formula  space group  method  interband imaginary permittivity ε″ at 0.75 eV
BaPd2Sn  #59  ML-DFT-r2SCAN  18.5
V2W5  #12  ML-DFT-r2SCAN  35.0